Surrogate-model predictions

Within ML-estimated HSE06, the Fe(i)-Fe(i) complex in diamond-cubic germanium (remark: shallow levels aren't counted) is found to have a (2+/+) level relative to the valence band maximum of 0.26 eV.
The La(Ga)-P(As) complex in zinc-blende gallium arsenide was studied in ML-predicted HSE06, where its binding energy of the complex for neutral defects (> 0 is attractive) equals 0.16 eV.
The Lu(Ga)-H(i) complex in wurtzite gallium nitride was studied in ML-predicted HSE06, where its binding energy of the complex for n-type limit, EF = Ec (> 0 is attractive) equals 0.58 eV.
K on B's site next to Si on B's site in h-BN (P63/mmc) was studied in ML-predicted HSE06 (remark: shallow levels aren't counted), where its (-/2-) level relative to the valence band maximum equals 4.94 eV.
The Br(O)-In(Hf) complex in o-hafnia (Pca21) was studied in ML-predicted HSE06, where its binding energy of the complex for neutral defects (> 0 is attractive) equals 5.45 eV.
Within ML-predicted HSE06, nitrogen diffusing interstitially in zinc-blende gallium phosphide (q = -3) is found to have a migration barrier of 1.61 eV.
The O(C)-Na(i) complex in 3C-silicon carbide was studied in estimated HSE06, where its binding energy of the complex for (O(C)–Na(i))••• formed from O(C)•• + Na(i)• (> 0 is attractive) equals -1.01 eV.
Vanadium diffusing interstitially in bulk 2H-tungsten diselenide (q = +2) was studied in ML-predicted r²SCAN, where its migration barrier equals 1.45 eV.